crystal, space group, case, theory, remark, result
N₂O₂SiSm₂, No. 164, -, ML-r2SCAN, -, hole mass 1.48 m_e
(101̄4)-oriented AsSY₂ surface, No. 166, -, ML-r2SCAN, -, work function 2.72 eV
BaCaSn2O6, Pmn21, (120) surface, ML-r2SCAN, -, ionization potential 5.35 eV
"Zn₀.₂₅Cd₀.₇₅Se/GaAs₀.₀₆₂₅Sb₀.₉₃₇₅ interface, strained to GaSb (001)", -, -, ML-HSE06+SOC, this method failed a lab check, hole barrier from the first layer into the second -1.36 eV
AgAl₃As₂Se₂, No. 42, -, ML-r²SCAN+rVV10, -, shear modulus 28.0 GPa
Fm-3m Ni(111) on Fm-3m Li2Se(111), -, -, ML-r²SCAN+rVV10, this method failed a lab check, work of separation 0.80 J/m²
cubic gallium arsenide (111)B with a sulvanite-type copper tantalum telluride (110) overlayer, -, -, ML-r²SCAN+rVV10 with HSE06 band edges, -, valence offset (film less substrate) -0.47 eV
AlBa₃N₃, No. 14, -, ML-HSE06, -, predicted band gap 2.24 eV
AlAs, No. 216, chromium substituting for aluminum (Cr_Al), ML-HSE06, further charges may be stable, transition level above valence band (+1/0) 0.25 eV
Cu, -, dilute Sn dopant, ML-r2SCAN, -, heat of solution from its element 0.53 eV
Bi₃Mn on top of amorphous alumina, -, -, ML-r2SCAN, a learned potential made the glass; this method failed a lab check, effective work function 4.37 eV
Cl₂CsF₄RbTe, No. 2, -, ML-r2SCAN, -, bulk modulus 12.1 GPa
Cd₅SeTe₄, No. 160, -, ML-r2SCAN, -, bulk modulus 42.0 GPa
Bi₄S₃Se₃, No. 160, -, ML-r²SCAN+rVV10, -, static dielectric constant 56.9
KLaNaNbO₅, No. 129, zirconium substituting for lanthanum (Zr_La), ML-HSE06, further charges may be stable, transition level above valence band (+1/0) 4.48 eV
Gd₂IrO₆, No. 19, "neutral oxygen vacancy (V_O), O-rich", ML-r2SCAN, -, formation energy 2.63 eV
(1 1 0)-oriented CS₅Zr₄ surface, No. 12, -, ML-r2SCAN, -, work function 4.63 eV
Cu₂LiPd₂, No. 166, -, ML-r2SCAN, -, bulk modulus 130 GPa
La2Al4ZnRu, C2/m, -, ML-r2SCAN, -, bulk modulus 76 GPa
melt-quenched amorphous Ge₀.₄₄Te₀.₂₈Se₀.₂₈, -, -, ML-HSE06, a learned potential made the glass, predicted gap without tail states 1.49 eV
NiS₄TaV, No. 74, -, ML-r2SCAN, -, plasma frequency 1.51 eV
"β-AlGaO₃/β-Al₀.₅In₀.₂₅Ga₁.₂₅O₃ interface, strained to β-Al₁.₅Ga₀.₅O₃ (2̄01)", -, -, an ML model of a dielectric-dependent hybrid+SOC, this method failed a lab check, electron barrier from the first layer into the second -0.71 eV
melt-quenched amorphous Ge₀.₂₉As₀.₃₉Te₀.₂₆Se₀.₀₆, -, -, ML-r²SCAN+rVV10, a learned potential made the glass, Young's modulus 28.8 GPa
Ga₅O₁₂Sc₃, No. 2, -, ML-HSE06, -, predicted band gap 5.16 eV